Estimates, from a fitted model

# ML-estimated average volume per atom [Å³]; ML-estimated polycrystalline bulk modulus [GPa]; ML-estimated formation energy [eV/atom]; ML-estimated Young's modulus [GPa]; ML-estimated melting point [K]
Ho4S3O4 = 16.62, 110, -3.21, 125, 1935
Hf4CuS4 = 17.80, 127, -1.42, 156, 2003
trigonal Re3O7Cl7 (P31c, No. 159) = 22.0, 12.2, -1.17, 20.4, 416
CsClBr2O2 = 27.5, 11.1, -0.69, 12.8, 383
SmCTeH3O7 = 11.49, 51, -1.75, 58, 886
PrGaSi = 21.4, 86, -0.74, 138, 1636
Ag2CoH12Se2O14 = 10.17, 34.5, -0.91, 30.5, 550
NaSbHg3O6 = 14.50, 80, -1.08, 74, 1042